Surrogate-model predictions

cubic Nb₃Al₂C (100) grown on C15 YNi₂ (100) was studied in surrogate r2SCAN+rVV10, where its ideal work of separation equals 3.9 J/m².